## amorphous Fe96P4
ML-r2SCAN results
remark: a learned potential made the glass; the modulus is about 15% above a fully relaxed glass's
Young's modulus: 147 GPa

## amorphous Ni36Si35Al29 oxide
ML-r²SCAN+rVV10 results
remark: a learned potential made the glass
Young's modulus: 94 GPa